Li2AlSiN3 in C2/m
functional: ML-r2SCAN
ΔEf: -1.16 eV per atom